Machine-learning estimates, not calculations

polar orthorhombic HfO2, Ta substituting for Hf immediately neighbouring P at a site normally held by O
functional: estimated HSE06
remark: shallow levels aren't counted
+4/+2 thermodynamic level (from VBM): 2.2 eV